Surrogate-model predictions

cubic LaRh$_{2}$ (100) with a hexagonal YB$_{2}$ (11$\bar{2}$0) overlayer
functional: surrogate r2SCAN+rVV10
separation work: 3.15 J/m2

cubic Cu$_{3}$Au (111) with a tetragonal CoGa$_{3}$ (111) overlayer
functional: surrogate r2SCAN+rVV10
separation work: 2.37 J/m2

P-3m1 Li2CeP2(0001) on Cmc21 Mg2PN3(100)
functional: surrogate r2SCAN+rVV10
separation work: 1.25 J/m2

α-Li$_{2}$O (111) with a cubic LaSb (100) overlayer
functional: surrogate r2SCAN+rVV10
remark: this method failed a lab check: work of separation
separation work: 0.35 J/m2

cubic GeTe (100) with a cubic ScAl$_{3}$ (110) overlayer
functional: surrogate r2SCAN+rVV10
remark: this method failed a lab check: work of separation
separation work: 1.58 J/m2

rhombohedral KLaO$_{2}$ (10$\bar{1}$4) with a cubic V$_{3}$Sn (100) overlayer
functional: surrogate r2SCAN+rVV10
remark: this method failed a lab check: work of separation
separation work: 1.38 J/m2

P-3m1 Ta2C(0001) on I41/amd YSi2(103)
functional: surrogate r2SCAN+rVV10
separation work: 3.81 J/m2

Cmc21 WP2(010) on Pna21 CdP2(100)
functional: surrogate r2SCAN+rVV10
remark: this method failed a lab check: work of separation
separation work: 1.04 J/m2

CuAu (101)/ZrO$_{2}$ (210) (polar orthorhombic hafnia structure) stack
functional: surrogate r2SCAN+rVV10
remark: this method failed a lab check: a work of adhesion's change between two substrates
ideal work of separation (W$_{sep}$): 0.84 J/m2

orthorhombic Ba$_{2}$ZnAs$_{2}$ (010) with a tetragonal AuI (001) overlayer
functional: surrogate r2SCAN+rVV10
separation work: 0.41 J/m2

hexagonal Hf$_{5}$Al$_{3}$N (0001) with a hexagonal MgB$_{2}$ (0001) overlayer
functional: surrogate r2SCAN+rVV10
separation work: 5.83 J/m2

tetragonal HfH$_{2}$ (101) with a tetragonal Y$_{2}$BiO$_{2}$ (001) overlayer
functional: surrogate r2SCAN+rVV10
separation work: 1.71 J/m2